Machine-learning estimates, not calculations

Within ML-estimated r²SCAN, vacancy-mediated bromine diffusion on the nitrogen sublattice in BN (P6$_{3}$/mmc, #194) (hexagonal, q=+3) is found to have a migration barrier of 5.53 eV.

Within estimated HSE, C on Hf's site next to interstitial Co in HfO2 (Pca21) (remark: shallow levels aren't counted) is found to have a trap level E$_{t}$ − E$_{v}$ (-1/+1) of 3.88 eV.

Within estimated HSE, the Na$_{i}$–V$_{N}$ center in hexagonal GaN is found to have a binding energy of the complex for Fermi level at the valence band maximum (energy released on pairing) of -1 eV.

Mg on Ga's site next to P on O's site in beta-Ga2O3 (C2/m) was studied in estimated HSE (remark: shallow levels aren't counted), where its trap level E$_{t}$ − E$_{v}$ (+2/+4) equals 1.84 eV.

S on N's site next to interstitial Be in beta-Si3N4 (P63/m) was studied in surrogate HSE (remark: shallow levels aren't counted), where its trap depth E$_{c}$ − E$_{t}$ (-1/+1) equals 1.63 eV.

Y on Zr's site next to a vacancy of Hf in HfZrO4 (Pc) (an ordered alloy) was studied in ML-predicted HSE (remark: shallow levels aren't counted), where its trap level E$_{t}$ − E$_{v}$ (-1/0) equals 1.05 eV.

The Na$_{i}$–Se$_{As}$ center in zinc-blende GaAs (F-43m, #216) was studied in ML-predicted HSE (remark: shallow levels aren't counted), where its trap level E$_{t}$ − E$_{v}$ (0/+2) equals 1.18 eV.

Within estimated r²SCAN, diffusion of interstitial chromium in ZnO (P6$_{3}$mc, #186) (wurtzite, q=0) is found to have a migration barrier of 0.93 eV.

Within estimated HSE, the Sn$_{In}$–P$_{O}$ center in InGaZnO$_{4}$ (P2/m, #10) (ordered alloy structure) is found to have a binding energy of the complex for P$_{O}^{-1}$ + Sn$_{In}^{+1}$ → (P$_{O}$-Sn$_{In}$)$^{0}$ (energy released on pairing) of 0.57 eV.

Vacancy-mediated tantalum diffusion on the silicon sublattice in SiC (F-43m, #216) (3C, q=+2) was studied in surrogate HSE, where its migration barrier equals 6.07 eV.

Within ML-estimated r²SCAN, diffusion of interstitial zirconium in ZnS (F-43m, #216) (zinc-blende, q=+4) is found to have a migration barrier of 1.74 eV.

Fe on Si's site next to Mg on Si's site in Si2N2O (Cmc21) was studied in surrogate HSE, where its binding energy of the complex for Fermi level in the middle of the gap (energy released on pairing) equals -1.26 eV.